ML estimates for known or invented materials:

Calculations on Tm3Pd2In9 [Immm, #71] with ML-r²SCAN yield a L* (CIELAB colour) of 82. Calculations on AuTi3N2 [P63/mmc] with ML-r²SCAN yield a L* (CIELAB colour) of 82. With ML-r²SCAN, we obtain for Au3Pd2Ga4 [P-6, #174] a C13 of 106 GPa. Calculations on Hf6FeAs12P5Pb15 [I4/mmm, #139] with ML-r²SCAN yield a binding energy per atom relative to free atoms (SOC included) of 3.5 eV/atom. Calculations on Y6TiZn49Ru3 [P4/nmm, #129] with ML-r²SCAN yield a maximum Drude plasma frequency of 3.4 eV. With ML-r²SCAN, we obtain for Fe17Ni6Ge12IrPt6 [Immm] an electronic density of states at the Fermi level N(EF) of 0.47 per eV per atom. With ML-r²SCAN+rVV10, we obtain for Ag6NbVS8 [P-4m2, #115] (calculated at 300 K) a CV/V of 1.4 MJ/(m³ K). Calculations on the (103) surface of Ba3Se2S [Immm] with ML-r²SCAN+rVV10 yield an estimated E_gap at the surface of 2.3 eV.